Within ML-DFT-r2SCAN, MgBe2As2 (0001) (P-3m1) is found to have an ionization energy of 4.64 eV.
Sc2AlSbTeOsS5 (1 0 1) (P21) was studied in ML-r2SCAN+rVV10, where its ionization energy equals 5.00 eV.
Within ML-DFT-r2SCAN, lithium hexafluoroniobate (11-24) (P-31c) is found to have an ionization energy of 10.27 eV.
Within ML-DFT-r2SCAN, Ca4MgS5 (11-20) (P3m1) is found to have an ionization energy of 5.01 eV.
Sc2Ge2Te5 (0001) (P-3m1) was studied in ML-r2SCAN+rVV10, where its ionization energy equals 5.35 eV.
RbNaDy2O4 (10-10) (P63mc) was studied in ML-DFT-r2SCAN (remark: 4f levels left out), where its ionization energy equals 3.78 eV.
SrHf4N6 (1 3 0) (Cmcm) was studied in ML-DFT-r2SCAN, where its ionization energy equals 3.54 eV.
Within ML-r2SCAN+rVV10, HgTl2Te4 (0 1 0) (Pc) is found to have an ionization energy of 4.76 eV.